Estimates, from a fitted model

The reference value for the ML-estimated elastic constant C12 of rubidium samarium tin selenide (RbSmSnSe4) is 15.5 GPa. The reference value for the ML-estimated a-axis length of europium neodymium telluride (EuNd2Te4) (I-43d) is 1.29 nm. The reference value for the ML-estimated heat of formation of TbMn4Ag8 intermetallic is -0.09 eV/atom. The reference value for the ML-estimated bulk modulus B of HfC0.8703N0.0967 is 282 GPa. The reference value for the ML-estimated band gap of CsGeBi3O7 is 3.2 electron-volts. The reference value for the ML-estimated elastic constant c44 of ZrCr3H3W2O14 is 68 gigapascals. The reference value for the ML-estimated volume per atom of mercury phosphide (HgP) (Fm-3m) is 21.5 Å³ per atom. The reference value for the ML-estimated band gap of CrAsO4 is 3.2 electron-volts.